All values below are estimates from a machine-learned model of what the named method would give, not calculations or measurements. Some random noise has been added.

The short answer is that the ML-HSE06 binding energy (separated minus paired, all defects neutral) for one O atom in place of a host S atom and an added B atom on top of the layer side by side in monolayer MoS2 is 2.45 eV.
Method: ML-r2SCAN; property: relaxed work of separation (cost per unit area of detaching the film, with the impurity on the more favourable face); structure: the Pt(001)/Hf-ended orthorhombic perovskite-type SrHfO3(010) interface after the addition of 3/4 ML of C (remark: not checked against measurements); value: about 1.3 J/m2.
Result for a complex of Sr occupying one La site and the Se_O substitutional defect at nearest-neighbour separation in hexagonal La2O3 (remark: all defects neutral), ML-HSE06 level, defect-pair binding energy: about 0.5 eV.
Within the ML-r2SCAN approximation, the interfacial dopant segregation energy for substitutional Sn on the Si site placed at the Sc3In (relaxed from COD 2310365)-on-Si(110) interface (remark: an idealized interface) takes the value 0.3 eV.
ML-HSE06 association energy (energy released on pairing, with all species neutral) for the 1NN complex of Be on the Ge sublattice with the P_Si substitutional defect in SiGe: 1.8 eV.
ML-HSE06 defect-pair binding energy for an interstitial Zn atom paired with the Ni_Si substitutional defect at nearest-neighbour distance in 3C-SiC (remark: all defects neutral): 4.57 eV.
The ML-HSE06 value of the defect-defect binding energy for a complex of the Be_Si substitutional defect and one Bi atom in place of a host C atom at nearest-neighbour separation in 3C-SiC (remark: all defects neutral) is 4.1 eV.
In the ML-HSE06 description of a complex of Cd on a host lattice site and N on a host lattice site at nearest-neighbour separation in silicon, the pair stabilization energy (energy saved by combining two neutral defects into a neutral complex) is 2.5 eV.
According to ML-r2SCAN+rVV10, the relaxed adhesion energy (work per area to split the interface, minimized over which surface keeps the impurity) for the Co(0001)/molybdenum disilicide-type MoSi2(001) stack with 8.2 atoms/nm² of Cr between the layers (remark: this method has passed no lab check, and failed one on pairs that react) equals about 3.8 J/m2.
The entry for W at an interstitial site added to a vacant site bordered by two N in substitutional positions in germanium (remark: all defects neutral) records the ML-HSE06 interstitial trapping energy as 4.6 eV.
ML-r2SCAN predicts the segregation energy (best interface site versus semiconductor bulk, negative values favour pile-up) for the Mo (bcc)/Ge(111) interface with Hf at an interstitial site (remark: an idealized interface) to be -3.0 eV.
